compound  symmetry  method  remark  result
amorphous Si0.6Sn0.4O1.45N0.36 on GaN  -  ML-r2SCAN with hybrid band edges  a learned potential made the glass; this method failed a lab check  electron barrier 1.0 eV
amorphous SiO<sub>2</sub>/HfO<sub>2</sub> with a mixed-oxide dipole layer (75% Ga, 25% B)  -  ML-DFT-r2SCAN  a learned potential made the glass; this method failed a lab check; the HfO2 is largely crystalline  threshold shift 0.10 V
zinc aluminum tin phosphide (ZnAl<sub>2</sub>Sn<sub>2</sub>P<sub>4</sub>)  P1  ML-r2SCAN+rVV10  -  formation energy -0.4 eV per atom
aluminum titanium carbide (AlTi<sub>5</sub>C<sub>3</sub>)  P-31m  ML-DFT-r2SCAN  -  estimated band gap 0.0 eV
Sc-Ni-Rh-Au compound Sc<sub>3</sub>NiRh<sub>2</sub>Au<sub>3</sub>  P-62m  ML-DFT-r2SCAN  -  plasma frequency 3.7 eV
lanthanum hafnium oxide (La<sub>2</sub>HfO<sub>5</sub>)  Cmcm  ML-DFT-r2SCAN  -  shear modulus 38 GPa
non-crystalline In<sub>21</sub>Ge<sub>15</sub>Se<sub>64</sub> (at.%)  -  ML-r2SCAN with HSE06's shift  a learned potential made the glass; this method failed a lab check  estimated Tauc gap 1.5 eV
Cd/GaP(110)  -  ML-DFT-r2SCAN  -  interface energy 0.7 J/m²